Estimated by a model fitted to DFT

F-43m GaN(100) on I4/mmm Sr2ZnN2(001) / ML-predicted r2SCAN+rVV10 / ideal work of separation (W<sub>sep</sub>) 2.25 J/m^2
Pt3Sn(111) on Sr-ended SrZrO3(010) (orthorhombic perovskite structure) / ML-predicted r2SCAN+rVV10 (remark: this method failed a lab check: a work of adhesion's change between two substrates) / separation work 1.15 J/m^2
Nb<sub>4</sub>O<sub>5</sub> (100)/NaCl (110) interface / ML-predicted r2SCAN+rVV10 (remark: this method failed a lab check: work of separation) / ideal work of separation (W<sub>sep</sub>) 0.98 J/m^2
Ni (100)/tetragonal YSi<sub>2</sub> (001) interface / ML-predicted r2SCAN+rVV10 / ideal work of separation (W<sub>sep</sub>) 4.16 J/m^2
Ag<sub>5</sub>SbS<sub>4</sub> (110)/SiO<sub>2</sub> (101) (I-42d) interface / ML-predicted r2SCAN+rVV10 / ideal work of separation (W<sub>sep</sub>) 1.6 J/m^2
RuO<sub>2</sub> (110)/NbIr (100) interface / ML-predicted r2SCAN+rVV10 / ideal work of separation (W<sub>sep</sub>) 4.58 J/m^2
hexagonal MoS<sub>2</sub> (0001)/SrMg<sub>2</sub>Sb<sub>2</sub> (0001) interface / ML-predicted r2SCAN+rVV10 / ideal work of separation (W<sub>sep</sub>) 0.4 J/m^2
CuZn (110)/TiSi (001) (FeB type) stack / ML-predicted r2SCAN+rVV10 (remark: this method has passed no lab check, and failed one on pairs that react) / separation work 2.74 J/m^2
Ir<sub>3</sub>Si (101)/TiAl (001) interface / ML-predicted r2SCAN+rVV10 / ideal work of separation (W<sub>sep</sub>) 5.86 J/m^2
Ba<sub>2</sub>OTe (001)/CaWO<sub>4</sub> (001) interface / ML-predicted r2SCAN+rVV10 / ideal work of separation (W<sub>sep</sub>) 0.6 J/m^2
NbFeSb (110)/LaYO<sub>3</sub> (100) interface / ML-predicted r2SCAN+rVV10 / ideal work of separation (W<sub>sep</sub>) 2.13 J/m^2
Cmcm TaB(010) on Im-3m Mo(100) / ML-predicted r2SCAN+rVV10 / ideal work of separation (W<sub>sep</sub>) 7.98 J/m^2
Pnma ZrGe(010) on P63/mmc Nb2AlC(0001) / ML-predicted r2SCAN+rVV10 / ideal work of separation (W<sub>sep</sub>) 3.76 J/m^2
P4/mmm MnPt(001) on P-4m2 AlInAs2(112) [zincblende (110)] / ML-predicted r2SCAN+rVV10 (remark: this method failed a lab check: work of separation) / ideal work of separation (W<sub>sep</sub>) 2.2 J/m^2
I4/mmm TiAl3(112) on Pbcn V2C(110) / ML-predicted r2SCAN+rVV10 / ideal work of separation (W<sub>sep</sub>) 3.74 J/m^2
SrWO<sub>4</sub> (101)/SrMg<sub>2</sub>As<sub>2</sub> (10-11) interface / ML-predicted r2SCAN+rVV10 / ideal work of separation (W<sub>sep</sub>) 0.63 J/m^2
TiSe<sub>2</sub> (0001)/MoSi<sub>2</sub> (001) interface / ML-predicted r2SCAN+rVV10 / ideal work of separation (W<sub>sep</sub>) 0.97 J/m^2
Pm-3m RuAl(110) on R-3m RbHoO2(0001) / ML-predicted r2SCAN+rVV10 (remark: this method failed a lab check: work of separation) / ideal work of separation (W<sub>sep</sub>) 0.42 J/m^2
Ti<sub>6</sub>Ge<sub>5</sub> (010)/NbIr (100) interface / ML-predicted r2SCAN+rVV10 / ideal work of separation (W<sub>sep</sub>) 4.17 J/m^2
ThN (100)/CsF (100) interface / ML-predicted r2SCAN+rVV10 (remark: this method failed a lab check: work of separation) / ideal work of separation (W<sub>sep</sub>) 0.68 J/m^2
Im-3m W(111) on Fm-3m Al(111) / ML-predicted r2SCAN+rVV10 / ideal work of separation (W<sub>sep</sub>) 4.28 J/m^2
IrO<sub>2</sub> (110)/BaMoO<sub>3</sub> (100) interface / ML-predicted r2SCAN+rVV10 / ideal work of separation (W<sub>sep</sub>) 2.72 J/m^2
Sr (001)/MoO<sub>2</sub> (010) (tugarinovite type) stack / ML-predicted r2SCAN+rVV10 (remark: this method has passed no lab check, and failed one on pairs that react) / separation work 2.25 J/m^2
Na (110)/CaMoO<sub>4</sub> (112) (scheelite type) stack / ML-predicted r2SCAN+rVV10 (remark: this method failed a lab check: a work of adhesion's change between two substrates) / separation work 0.71 J/m^2